Neural-network predictions for possibly hypothetical materials (not calculations).

CeHf3O8 (space group #2), yttrium at the cerium position (Y_Ce); ML-DD-RSH-CAM (remark: further charges may be stable); (+/0) defect level above the top of the valence band: 1.0 eV
Be2ZnTe3 (space group #36), beryllium self-interstitial (Be_i); ML-HSE06 (remark: further charges may be stable); (+/0) defect level above the top of the valence band: 1.6 eV
SrCuScSe3 (space group #11), praseodymium at the strontium position (Pr_Sr); ML-r²SCAN with HSE06 band edges (remark: further charges may be stable; 4f levels left out); (+/0) defect level above the top of the valence band: 1.3 eV
Sr2CaMoO6 (space group P21/c), interstitial H; ML-r²SCAN with HSE06 band edges (remark: further charges may be stable); (+/0) defect level above the top of the valence band: 3.2 eV